According to an ML model of a dielectric-dependent hybrid + SOC, the SrTiO3/Ba0.5Ca0.5Sn0.25Ge0.75O3 heterojunction, coherently strained to (001)-oriented SrTiO3 (remark: this method failed a lab check) has a VBM of the first layer relative to the second layer of 0.5 eV.
According to ML-r²SCAN, SrAgAl4 [Cmcm] has a bulk modulus K of 65 GPa.
According to ML-r²SCAN, RhPd5P [P4/mmm] has a Drude plasma frequency of 4.1 eV.
According to ML-r2SCAN+U, MoZr3O9 [Pmc21] (remark: without LO-TO splitting) has an ω_max(Γ) of 893 cm⁻¹.
At the ML-r²SCAN level, TmAsO4 [P1] shows a high-frequency dielectric constant of 3.5.
At the ML model of a dielectric-dependent hybrid + SOC level, the Ca0.5Sr0.5TiO3/Ca0.5Sr0.5SnO3 heterojunction, coherently strained to (001)-oriented KTaO3 (remark: this method failed a lab check) shows a VBM of the first layer relative to the second layer of 1.0 eV.
According to ML-r2SCAN+rVV10, GeS2 [Fdd2] has a hole eff. mass of 5 mₑ.
According to ML-r²SCAN, YPt6Ga [P4/mmm] has a shear modulus of 66 GPa.
According to ML-r²SCAN, MoMnRuIr5 [Amm2] has a Drude plasma frequency of 3.8 eV.
According to ML-r2SCAN+U and HSE06, CaVAsP2O10 [R3] has a high-frequency dielectric constant of 3.2.
According to ML-r2SCAN+U, Pb2Mg(PO4)2 [P-1] has a formation enthalpy of -2.4 eV atom⁻¹.
At the ML-r²SCAN level, amorphous Ta72Mg15Sr13 oxide (remark: a learned potential made the glass) shows an ε(0) of 17.
At the ML-r²SCAN level, the CaAg6O8 (221) surface [Pm-3] shows a surface energy γ of 0.8 J m⁻².
According to ML-r²SCAN, AgGaO2 [Pmm2] (remark: without LO-TO splitting) has an ω_max(Γ) of 683 cm⁻¹.
At the ML-r2SCAN0 level, TbSbO3 [P-1] shows a static dielectric constant of 12.
At the ML-r2SCAN+rVV10 level, the CuInZrTe4 (101) surface [Pm] shows a work function φ of 5.0 eV.